Surrogate-model predictions for possibly hypothetical materials.

ML-HSE06 + SOC gives the AlAs0.125Sb0.875/Ge interface, strained to ZnTe (001) (remark: this method failed a lab check) a conduction band offset (Ge relative to AlAs0.125Sb0.875) of -1.01 eV.
ML-HSE06 + SOC gives InAs/In0.8125Al0.0625Ga0.125As0.5P0.5 on GaSb(001) (remark: this method failed a lab check) a conduction band offset (In0.8125Al0.0625Ga0.125As0.5P0.5 relative to InAs) of 0.31 eV.
ML-HSE06 + SOC gives the ZnS0.0625Se0.9375/GaP interface, strained to Zn0.625Cd0.375S0.125Se0.875 (110) (remark: this method failed a lab check) a conduction band offset (GaP relative to ZnS0.0625Se0.9375) of -0.02 eV.
ML-HSE06 + SOC predicts that the In0.125Al0.1875Ga0.6875As/Al0.125Ga0.875P interface, strained to GaAs (001) (remark: this method failed a lab check) has a conduction band offset (Al0.125Ga0.875P relative to In0.125Al0.1875Ga0.6875As) of -0.03 eV.
ML-HSE06 + SOC predicts that the InAs0.4375P0.5625/In0.8125Ga0.1875As0.6875P0.3125 interface, strained to InP (001) (remark: this method failed a lab check) has a conduction band offset (In0.8125Ga0.1875As0.6875P0.3125 relative to InAs0.4375P0.5625) of -0.08 eV.
ML-HSE06 + SOC predicts that the In0.1875Ga0.8125As0.6875Sb0.3125/In0.3125Ga0.6875As interface, strained to InP (001) (remark: this method failed a lab check) has a conduction band offset (In0.3125Ga0.6875As relative to In0.1875Ga0.8125As0.6875Sb0.3125) of -0.20 eV.
ML-HSE06 + SOC predicts that the Al0.1875Ga0.8125As/In0.375Ga0.625P interface, strained to GaAs (001) (remark: this method failed a lab check) has a conduction band offset (In0.375Ga0.625P relative to Al0.1875Ga0.8125As) of 0.10 eV.
ML-HSE06 + SOC predicts that the GaAs/MgS0.375Se0.3125Te0.3125 interface, strained to InP (001) (remark: this method failed a lab check) has a conduction band offset (MgS0.375Se0.3125Te0.3125 relative to GaAs) of 0.87 eV.
ML-HSE06 + SOC gives the Cd0.0625Mg0.9375S/Hg0.0625Zn0.5625Cd0.375Se0.9375Te0.0625 interface, strained to ZnSe (001) (remark: this method failed a lab check) a conduction band offset (Hg0.0625Zn0.5625Cd0.375Se0.9375Te0.0625 relative to Cd0.0625Mg0.9375S) of -0.99 eV.
ML-HSE06 + SOC predicts that the GaP/GaAs interface, strained to In0.25Ga0.75P (001) (remark: this method failed a lab check) has a conduction band offset (GaAs relative to GaP) of 0.00 eV.
ML-HSE06 + SOC predicts that the In0.1875Ga0.8125As/In0.5Al0.5P interface, strained to Al0.375Ga0.625P (001) (remark: this method failed a lab check) has a conduction band offset (In0.5Al0.5P relative to In0.1875Ga0.8125As) of -0.09 eV.
ML-HSE06 + SOC predicts that the Al0.1875Ga0.8125As/In0.4375Ga0.5625As0.75Sb0.25 interface, strained to InP (110) (remark: this method failed a lab check) has a conduction band offset (In0.4375Ga0.5625As0.75Sb0.25 relative to Al0.1875Ga0.8125As) of -0.04 eV.